Rough figures, taken from calculations and perturbed at random

ferroelectric orthorhombic hafnium(IV) oxide, substitutional La on the Hf site paired with substitutional La on the Hf site; approximate HSE06; binding energy E<sub>b</sub> (positive = bound) for neutral pair from neutral constituents 0.36 eV